{"formula": "Si₁₋ₓGeₓ (x = 0.09375)–Si₁₋ₓGeₓ (x = 0.875) heterointerface, coherently strained to (001)-oriented Si₀.₅Ge₀.₅", "xc": "ML-HSE06 + SOC", "remark": "this method failed a lab check", "conduction band lineup (Si₀.₁₂₅Ge₀.₈₇₅ measured from Si₀.₉₀₆₂₅Ge₀.₀₉₃₇₅) [eV]": 0.57}
{"formula": "InAs₁₋ₓSbₓ (x = 0.5)–AlAs₁₋ₓSbₓ (x = 0.625) heterointerface, coherently strained to (001)-oriented GaSb", "xc": "ML-HSE06 + SOC", "remark": "this method failed a lab check", "conduction band lineup (AlAs₀.₃₇₅Sb₀.₆₂₅ measured from InAs₀.₅Sb₀.₅) [eV]": 0.85}
{"formula": "AlₓGa₁₋ₓAs (x = 0.125)–In₀.₅Al₀.₁₂₅Ga₀.₃₇₅As₀.₂₅P₀.₇₅ heterointerface, coherently strained to (110)-oriented Ge", "xc": "ML-HSE06 + SOC", "remark": "this method failed a lab check", "conduction band lineup (In₀.₅Al₀.₁₂₅Ga₀.₃₇₅As₀.₂₅P₀.₇₅ measured from Al₀.₁₂₅Ga₀.₈₇₅As) [eV]": 0.05}
{"formula": "AlₓGa₁₋ₓN (x = 0.75)–In₀.₁₂₅Al₀.₃₁₂₅Ga₀.₅₆₂₅N heterointerface, coherently strained to (101̄0)-oriented GaN", "xc": "ML-HSE06 + SOC", "remark": "this method failed a lab check", "conduction band lineup (In₀.₁₂₅Al₀.₃₁₂₅Ga₀.₅₆₂₅N measured from Al₀.₇₅Ga₀.₂₅N) [eV]": -0.80}
{"formula": "InₓGa₁₋ₓP (x = 0.625)–ZnSe heterointerface, coherently strained to (110)-oriented GaAs", "xc": "ML-HSE06 + SOC", "remark": "this method failed a lab check", "conduction band lineup (ZnSe measured from In₀.₆₂₅Ga₀.₃₇₅P) [eV]": 0.03}
{"formula": "AlₓGa₁₋ₓSb (x = 0.375)–InₓGa₁₋ₓAs (x = 0.5) heterointerface, coherently strained to (001)-oriented InP", "xc": "ML-HSE06 + SOC", "remark": "this method failed a lab check", "conduction band lineup (In₀.₅Ga₀.₅As measured from Al₀.₃₇₅Ga₀.₆₂₅Sb) [eV]": -0.89}
{"formula": "Al₀.₆₈₇₅Ga₀.₃₁₂₅As₀.₆₈₇₅P₀.₃₁₂₅–InₓAl₁₋ₓP (x = 0.1875) heterointerface, coherently strained to (001)-oriented GaAs", "xc": "ML-HSE06 + SOC", "remark": "this method failed a lab check", "conduction band lineup (In₀.₁₈₇₅Al₀.₈₁₂₅P measured from Al₀.₆₈₇₅Ga₀.₃₁₂₅As₀.₆₈₇₅P₀.₃₁₂₅) [eV]": -0.27}
{"formula": "ZnₓCd₁₋ₓSe (x = 0.6875)–AlₓGa₁₋ₓAs (x = 0.75) heterointerface, coherently strained to (001)-oriented InP", "xc": "ML-HSE06 + SOC", "remark": "this method failed a lab check", "conduction band lineup (Al₀.₇₅Ga₀.₂₅As measured from Zn₀.₆₈₇₅Cd₀.₃₁₂₅Se) [eV]": 0.46}
{"formula": "GaAs/Al0.3125Ga0.6875P on GaSb(001)", "xc": "ML-HSE06 + SOC", "remark": "this method failed a lab check", "conduction band lineup (Al₀.₃₁₂₅Ga₀.₆₈₇₅P measured from GaAs) [eV]": 0.22}
{"formula": "AlAs0.375Sb0.625/AlAs0.3125Sb0.6875 on InP(001)", "xc": "ML-HSE06 + SOC", "remark": "this method failed a lab check", "conduction band lineup (AlAs₀.₃₁₂₅Sb₀.₆₈₇₅ measured from AlAs₀.₃₇₅Sb₀.₆₂₅) [eV]": 0.00}
{"formula": "In0.6875Al0.3125As0.6875P0.3125/In0.9375Al0.0625As0.5P0.5 on GaAs(001)", "xc": "ML-HSE06 + SOC", "remark": "this method failed a lab check", "conduction band lineup (In₀.₉₃₇₅Al₀.₀₆₂₅As₀.₅P₀.₅ measured from In₀.₆₈₇₅Al₀.₃₁₂₅As₀.₆₈₇₅P₀.₃₁₂₅) [eV]": -0.28}
{"formula": "In₀.₂₅Ga₀.₇₅As₀.₁₂₅Sb₀.₈₇₅–GaSb heterointerface, coherently strained to (001)-oriented InAs₀.₇₅Sb₀.₂₅", "xc": "ML-HSE06 + SOC", "remark": "this method failed a lab check", "conduction band lineup (GaSb measured from In₀.₂₅Ga₀.₇₅As₀.₁₂₅Sb₀.₈₇₅) [eV]": 0.22}
{"formula": "AlₓGa₁₋ₓN (x = 0.1875)–ZnO heterointerface, coherently strained to (0001)-oriented ZnO", "xc": "ML-HSE06 + SOC", "remark": "this method failed a lab check", "conduction band lineup (ZnO measured from Al₀.₁₈₇₅Ga₀.₈₁₂₅N) [eV]": -0.54}
{"formula": "AlP–In₀.₁₂₅Al₀.₅₆₂₅Ga₀.₃₁₂₅P heterointerface, coherently strained to (001)-oriented GaAs₀.₇₅Sb₀.₂₅", "xc": "ML-HSE06 + SOC", "remark": "this method failed a lab check", "conduction band lineup (In₀.₁₂₅Al₀.₅₆₂₅Ga₀.₃₁₂₅P measured from AlP) [eV]": 0.22}
{"formula": "AlAs–Al₀.₈₁₂₅Ga₀.₁₈₇₅As₀.₆₂₅Sb₀.₃₇₅ heterointerface, coherently strained to (110)-oriented GaAs", "xc": "ML-HSE06 + SOC", "remark": "this method failed a lab check", "conduction band lineup (Al₀.₈₁₂₅Ga₀.₁₈₇₅As₀.₆₂₅Sb₀.₃₇₅ measured from AlAs) [eV]": -0.07}
{"formula": "Al0.75In0.25As/InAs0.125Sb0.875 on GaAs(001)", "xc": "ML-HSE06 + SOC", "remark": "this method failed a lab check", "conduction band lineup (InAs₀.₁₂₅Sb₀.₈₇₅ measured from Al₀.₇₅In₀.₂₅As) [eV]": -0.62}